Estimates, from a fitted model

# ML-estimated band gap energy [eV]
Al<sub>6</sub>Cd<sub>3</sub>H<sub>4</sub>C<sub>2</sub>S<sub>18</sub>, 3.44
Cd0.19Hg0.81Se, 0.52
CsBa<sub>2</sub>Ta<sub>0.03</sub>Nb<sub>2.97</sub>O<sub>10</sub>, 3.28
GaCsI<sub>4</sub>O<sub>12</sub>, 4.10
As<sub>0.33</sub>Ge<sub>0.67</sub>, 0.55
Bi0.64Fe0.36LiO2, 2.18
YbRbI<sub>4</sub>O<sub>12</sub> (#14), 3.34
LaAs<sub>0.9</sub>Bi<sub>0.1</sub>Te, 0.45
LiIn<sub>1.8</sub>As<sub>0.2</sub>CuSe<sub>4</sub>, 1.42
Cs<sub>2</sub>PdSe<sub>7.2</sub>Te<sub>0.8</sub>, 1.39
LiCl<sub>0.9</sub>Br<sub>0.1</sub>, 8.53
Sr<sub>2</sub>BMo<sub>8</sub>N<sub>2</sub>O<sub>23</sub>, 1.97
SnZnRb<sub>2</sub>S<sub>4</sub>, 3.01
BZnAsS, 2.32
Cs2Na0.5K0.5VO4, 3.93
ZnSrAsH, 1.46
PdGeS, 0.79
InOSeTl, 1.61
Hg<sub>7</sub>Br<sub>2</sub>O<sub>3</sub> (#57), 1.76
Rb2NaBiCl6, 3.19
Tl<sub>3</sub>Zr<sub>3</sub>GdO<sub>12</sub>, 3.20
Sr4Te7, 1.22
FePS<sub>2.44</sub>Se<sub>0.56</sub> (#148), 1.53
Ag2In2SiO6, 2.80
CdEuSiSe<sub>4</sub>, 2.42
TbCa<sub>2</sub>PO<sub>6</sub>, 6.04
Ag0.3Na1.7ZnGe2S6, 2.87
B<sub>2</sub>Ba<sub>3</sub>O<sub>12</sub>Zr<sub>3</sub>, 4.80
Cs3Sb1.39Bi0.61Br9, 2.41
YAsO<sub>3</sub>, 3.91
CuAlP<sub>2</sub>Se<sub>5.7</sub>Te<sub>0.3</sub>, 2.02
Bi3CsMg2Te15Zn8, 0.97